A fitted model's guesses for real and hypothetical materials (not simulated directly):

With ML-r2SCAN meta-GGA, we obtain for MgHf2Pd3 [P4/mmm] an estimated bandgap energy of 0.00 eV. With ML-r2SCAN meta-GGA, we obtain for the Ti–Bi antisite pair in BiTiAsO5 [P-1] (charge: 0) an antisite pair formation energy (nearby sites) of 2.48 eV. With ML-r2SCAN with HSE06 band edges, we obtain for Ni3B deposited on α-Ga2O3(11-20) (remark: this method failed a lab check) an n-SBH of 0.58 eV. With ML-r2SCAN+rVV10, we obtain for Na4BaO3 [Cc] a shear modulus μ of 23.2 GPa. With ML-r2SCAN+rVV10 with HSE06 band edges, we obtain for monolayer α-In2Se3 (tetrahedral In down) on Os(0001) (remark: this method failed a lab check) an n-SBH of 0.13 eV. Calculations on I4_1/a AgTcO4(001)/F-43m BP(110) with ML-r2SCAN+rVV10 with HSE06 band edges yield a band offset VBM(AgTcO4) − VBM(BP) of -1.72 eV. With ML-r2SCAN meta-GGA, we obtain for Mg10Fe10Si2Sn5Ge3 [Im-3] a shear modulus μ of 45.5 GPa. With ML-r2SCAN meta-GGA, we obtain for ErPt2 on InGaAs2(110) an interfacial energy of 0.44 J m⁻². With ML-HSE06 hybrid DFT, we obtain for Tl3VCoAgCl9 [Pnc2] an estimated bandgap energy of 2.66 eV. With ML-r2SCAN meta-GGA, we obtain for SiB2O5 [Cmc2_1] an estimated bandgap energy of 7.51 eV. With ML-r2SCAN+rVV10, we obtain for RbPtAg [Aem2] an estimated bandgap energy of 0.00 eV. Calculations on boron substituting for selenium in BiRhSe [P2_13] with ML-r2SCAN with HSE06 band edges (remark: further charges may be stable) yield an ε(0/−1) − E_v of 0.27 eV. Calculations on R-3c LaCuO3(01-12) on top of Fm-3m MgO(100) with ML-r2SCAN+rVV10 with HSE06 band edges (remark: this method failed a lab check) yield an n-SBH of 4.71 eV. With ML-r2SCAN meta-GGA, we obtain for C12H8N2O5 [Cc] a r2SCAN electronic dielectric constant of 3.15. Calculations on Be3Zn3GeS8 [R-3m] (temperature: 300) with ML-r2SCAN+rVV10 yield an average LTC at 300 K excluding isotope scattering, from r2SCAN Boltzmann transport calculations of 4.1 W m⁻¹ K⁻¹. Calculations on the interface between Cu3Au(111) and α-cristobalite-structured SiO2(101) with ML-r2SCAN+rVV10 (remark: this method failed a lab check) yield an interfacial cleavage energy of 0.32 J m⁻². Calculations on Hg2FBr [P-42_1m] with ML-r2SCAN+rVV10 yield an estimated bandgap energy of 2.00 eV. Calculations on SiZr3N4 [P-3m1] with ML-DFT (PBEsol) yield a room-temperature resistivity of 43.2 μΩ cm. With ML-r2SCAN+rVV10, we obtain for a-Nb2O5-Ta2O5-La2O3-SiO2 (molar ratio 71.2:13.5:7.7:7.7) (remark: a learned potential made the glass) a formation energy of -2.96 eV atom⁻¹. With ML-r2SCAN+rVV10, we obtain for Mn2Zn2Cu2AsP5 [P2_1/c] a B_0 of 90 GPa. With ML-r2SCAN+rVV10, we obtain for KAlSiS4 [I222] an estimated bandgap energy of 3.81 eV. With ML-r2SCAN+rVV10 with HSE06 band edges, we obtain for the GaSe monolayer/NbS2 interface (remark: this method failed a lab check) an n-SBH of 2.46 eV. Calculations on amorphous Ho2O3 on Si with ML-r2SCAN with hybrid band edges (remark: a learned potential made the glass; this method failed a lab check; 4f levels left out) yield a conduction band offset (CBO, barrier for electrons) of 1.48 eV. With ML-DFT (PBEsol), we obtain for GeSi31O64 [C2] a ΔH_f of -2.78 eV atom⁻¹.